{"formula": "GaZnUSe3", "sg": "Cmcm", "xc": "ML-r2SCAN+rVV10", "formation energy [eV per atom]": -0.97}
{"formula": "Ho2TlIn3Te8", "sg": "P31m", "xc": "ML-r2SCAN+rVV10", "formation energy [eV per atom]": -0.82}
{"formula": "SrIr2Co6", "sg": "P-31m", "xc": "ML-DFT (r2SCAN)", "formation energy [eV per atom]": 0.06}
{"formula": "Pt4Si", "sg": "P4/nmm", "xc": "ML-DFT (r2SCAN)", "electrical resistivity at 300 K [μΩ-cm]": 10.4}
{"formula": "Pm-3m BaMoO3(100) deposited on Pnnm In4Se3(010)", "xc": "ML-r2SCAN+rVV10", "remark": "this method failed a lab check", "separation work [J/m²]": 0.67}
{"formula": "ZrSc2CrSi4", "sg": "C2/m", "xc": "ML-DFT (r2SCAN)", "estimated band gap [eV]": 0.00}
{"formula": "samarium oxychloride (SmOCl)", "sg": "P4/nmm", "xc": "ML-r2SCAN and r2SCAN+rVV10", "static dielectric constant": 13.1}
{"formula": "Pd4Au", "sg": "Immm", "xc": "ML-r2SCAN+rVV10", "formation energy [eV per atom]": -0.03}
{"formula": "K4Pt3Bi2", "sg": "P-62m", "xc": "ML-DFT (r2SCAN)", "formation energy [eV per atom]": -0.25}
{"formula": "Mg6Zr3S6O19", "sg": "Imma", "xc": "ML-DFT (r2SCAN)", "me* [m_0]": 3.6}
{"formula": "(001) Cs3Rb3AlBAs4 surface", "sg": "P4/mmm", "case": "from the bulk band edges", "xc": "ML-hybrid DFT (HSE06)", "ionization potential [eV]": 1.83}
{"formula": "Ac2Y2SiS8", "sg": "P321", "xc": "ML-hybrid DFT (HSE06)", "high-frequency dielectric constant": 5.61}